Machine-learning estimates, not calculations

formula	method	remark	result
niobium diantimonide (101̄)/scandium oxysulfide (0001) interface	ML-r2SCAN+rVV10	this method failed a lab check: work of separation	separation work 0.29 J m⁻²
hafnium (0001)/zirconium silicate (100)	ML-r2SCAN+rVV10	this method failed a lab check: a work of adhesion's change between two substrates	ideal work of separation (W_sep) 1.83 J m⁻²
yttrium (0001)/dimolybdenum nitride (101)	ML-r2SCAN+rVV10	this method has passed no lab check, and failed one on pairs that react	ideal work of separation (W_sep) 3.96 J m⁻²
silicon (110)/Mg₃Nb₆O₁₁ (0001) interface	ML-r2SCAN+rVV10	-	separation work 1.34 J m⁻²